Estimates, from a fitted model

# ML-estimated lattice constant a [Å]; ML-estimated Young's modulus [GPa]; ML-estimated Debye temperature [kelvin]; ML-estimated microhardness [GPa]
PdSmTbBaO5 [P4/mbm, tetragonal] is 6.75 168 373 7.8
TiFeIrSrO6 [R-3c, rhombohedral] is 5.325 174 407 9.5
BGdGeO2 [I4/mmm, tetragonal] is 4.488 131 350 7.7
Pb0.99Ba0.01O2 [P3_121, trigonal] is 5.192 107 284 4.25
LiPSe3 [P42/mnm] is 7.29 25.4 184 1.39
Ta0.28Nb0.72Se2 [P6_3/mmc, hexagonal] is 3.445 68 217 3.21
Eu5Se3O13 [P6_3/m, hexagonal] is 7.32 101 322 5.3
DyKCO5 [P6_3/mmc, hexagonal] is 5.597 77 359 3.38
CaKCS3F [P-6m2, hexagonal] is 6.35 35.9 281 1.57
Ba1.55Ca0.2La1.2Dy0.05Cu3O7.1 [P4/mmm, tetragonal] is 3.838 160 398 5.9
EuGe2Ir2 [I4/mmm, tetragonal] is 4.153 145 231 6.3
MnPFeO [P4/nmm] is 3.697 186 461 7.1
YGa1.64Al0.36 [P6/mmm, hexagonal] is 4.361 137 349 3.90
Mn2Co0.9Ni0.1Ge [F-43m] is 5.928 224 415 7.6
Ni2.72Cr0.28Sn [P6_3/mmc, hexagonal] is 5.602 161 314 3.83
SnNd3B [Pm-3m, cubic] is 4.984 96 244 3.61